* HgAtIBr2 (C2/m, no. 12): ML-DFT-HSE06 high-frequency dielectric constant 5.43
* Cu8Ga7SbO16 (C2/m, no. 12): ML-DFT-r2SCAN high-frequency dielectric constant 5.63
* NbReRuO9 (P3m1, no. 156): ML-DFT-HSE06 high-frequency dielectric constant 5.12
* YSc3O6 (R-3): ML-DFT-r2SCAN high-frequency dielectric constant ε∞ (r2SCAN) 4.09
* Pr3IrO7 (Cmcm, no. 63): ML-DFT-HSE06 high-frequency dielectric constant 5.18
* BaNd2MnO5 (Cc): ML-DFT-HSE06 high-frequency dielectric constant 4.27
* CaLaMgNbO6 (Cm, no. 8): ML-DFT-HSE06 high-frequency dielectric constant 4.12
* K5Zr2F13 (C2/m, no. 12): ML-DFT-HSE06 high-frequency dielectric constant 2.02
* double perovskite Cs2AgFeBr6: ML-DFT-HSE06 high-frequency dielectric constant 4.58
* Sr23Ni24GaO72 (P1, no. 1): ML-DFT-r2SCAN high-frequency dielectric constant ε∞ (r2SCAN) 5.48
* Sr2Gd2O5 (Pnma, no. 62): ML-DFT-r2SCAN high-frequency dielectric constant 3.72
* Ba6Zn10GeF34 (P21): ML-DFT-HSE06 high-frequency dielectric constant 2.42